Machine-learning estimates, not calculations

| Formula | Functional | Ideal work of separation (W<sub>sep</sub>) [J m-2] |
|---|---|---|
| Fd-3m YRh2(100) on Pm-3n Nb3Te(100) | ML-r2SCAN+rVV10 | 4.5 |
| tetragonal BaWO<sub>4</sub>(101) deposited on orthorhombic NaAlF<sub>4</sub>(010) | ML-r2SCAN+rVV10 | 0.6 |